Estimates for ideal, clean interfaces

With ML-estimated r2SCAN+rVV10, we obtain for P63/mmc BN(0001) deposited on P-3m1 Cs2PtC2(10-10) a work of interfacial separation of 0.24 J m-2.
Calculations on Fm-3m LiCl(100) on Pbam PbZrO3(001) with ML-estimated r2SCAN+rVV10 yield a work of interfacial separation of 0.79 J m-2.
With ML-estimated r2SCAN+rVV10, we obtain for Pm-3m TbMg(100) deposited on R-3m Bi2Te3(0001) (remark: this method failed a lab check: work of separation) a work of interfacial separation of 2.49 J m-2.
Calculations on Fd-3m MgCu2(100) deposited on Fm-3m LaMg3(100) with ML-estimated r2SCAN+rVV10 yield a work of interfacial separation of 2.22 J m-2.
With ML-estimated r2SCAN+rVV10, we obtain for Fm-3m Pt(100) deposited on R-3m PtCoO2(11-20) a work of interfacial separation of 2.71 J m-2.
With ML-estimated r2SCAN+rVV10, we obtain for P63/mmc MnAs(10-10) deposited on Pnma LaGaO3(001) (remark: this method failed a lab check: work of separation) a work of interfacial separation of 1.14 J m-2.
Calculations on C2/m CuAl(10-1) deposited on P-3m1 Sc2C(01-11) with ML-estimated r2SCAN+rVV10 yield a work of interfacial separation of 2.52 J m-2.
Calculations on P21/c MoO2(10-1) deposited on Pbcn MgNb2O6(100) with ML-estimated r2SCAN+rVV10 (remark: this method failed a lab check: work of separation) yield a work of interfacial separation of 0.94 J m-2.
With ML-estimated r2SCAN+rVV10, we obtain for P-62m TaN(10-11) on Pna21 ZnCl2(100) (remark: this method failed a lab check: work of separation) a work of interfacial separation of 1.24 J m-2.
With ML-estimated r2SCAN+rVV10, we obtain for Pm-3m NbIr3(111) deposited on P6/mmm TiB2(0001) a work of interfacial separation of 6.27 J m-2.
Calculations on Cmcm ZrSi2(010) deposited on I41/amd Mo2N(100) with ML-estimated r2SCAN+rVV10 yield a work of interfacial separation of 3.35 J m-2.
Calculations on P-3c1 Mg4Nb2O9(0001) deposited on C2/m MnPS3(001) with ML-estimated r2SCAN+rVV10 yield a work of interfacial separation of 0.39 J m-2.
Calculations on Fm-3m NdSb(100) deposited on P4/mmm TiAlN2(001) [rock salt (100)] with ML-estimated r2SCAN+rVV10 yield a work of interfacial separation of 1.27 J m-2.
Calculations on P63/mmc YSF(10-10) deposited on I4/mmm Bi2O2Te(103) with ML-estimated r2SCAN+rVV10 yield a work of interfacial separation of 0.55 J m-2.
With ML-estimated r2SCAN+rVV10, we obtain for P-3m1 Sc2C(01-11) on F-43m ScPtSb(100) (remark: this method failed a lab check: work of separation) a work of interfacial separation of 2.02 J m-2.
Calculations on R-3c InF3(0001) on R-3c RhF3(0001) with ML-estimated r2SCAN+rVV10 yield a work of interfacial separation of 2.36 J m-2.
Calculations on Pm-3m TiRe(100) deposited on Fm-3m PbTe(111) with ML-estimated r2SCAN+rVV10 (remark: this method failed a lab check: work of separation) yield a work of interfacial separation of 2.26 J m-2.
With ML-estimated r2SCAN+rVV10, we obtain for P-31c Ti3O(0001) deposited on Im-3m Li(111) a work of interfacial separation of 2.41 J m-2.
Calculations on P4/nmm PaAs2(001) deposited on Pnnm CuSe2(101) with ML-estimated r2SCAN+rVV10 yield a work of interfacial separation of 0.88 J m-2.
With ML-estimated r2SCAN+rVV10, we obtain for F-43m GaSb(110) deposited on I-42d CuAlS2(110) a work of interfacial separation of 0.47 J m-2.
With ML-estimated r2SCAN+rVV10, we obtain for Cmcm TaB(010) deposited on R-3c Ni3C(10-14) a work of interfacial separation of 5.74 J m-2.
With ML-estimated r2SCAN+rVV10, we obtain for Pa-3 PdSb2(110) deposited on P21/m MoTe2(001) a work of interfacial separation of 0.65 J m-2.
With ML-estimated r2SCAN+rVV10, we obtain for I4/mcm CoSn2(110) deposited on P6/mmm TiB2(0001) a work of interfacial separation of 3.74 J m-2.
Calculations on Fm-3m VH2(111) on I4/mmm In(001) with ML-estimated r2SCAN+rVV10 yield a work of interfacial separation of 1.17 J m-2.